According to ML-r2SCAN meta-GGA, Sn7Mg7BN15 (space group Fdd2, #43) (300 K) has an isotopically pure lattice thermal conductivity of 19.0 W/(m K).
At the ML-r²SCAN+rVV10 level, Pb2HgO2Br2 (space group C2/m) (at 300 K) shows an isotopically pure lattice thermal conductivity of 1.25 W/(m K).
At the ML-r²SCAN+rVV10 level, NpK2Se3 (space group C2/m, #12) shows a mean lattice thermal conductivity with one isotope of each element at 300 K by the Boltzmann equation in r2SCAN of 2.16 W/(m K).
According to ML-r2SCAN meta-GGA, ScAlCu2O4 (space group I-4, #82) (300 K) has an isotopically pure lattice thermal conductivity of 1.91 W/(m K).